Formula  Space group  Theory  Estimated energy band gap [eV]
Y2Ag6Mo3Se15  I-42m  ML-TASK  0.78
tetragonal Cu6TiTaS8  P-4m2  ML-DFT-r2SCAN  0.00
PdSb2  Cmce  ML-DFT-r2SCAN  0.00
tetragonal Sc2Mg2Au3Fe  P-4m2  ML-DFT-r2SCAN  0.00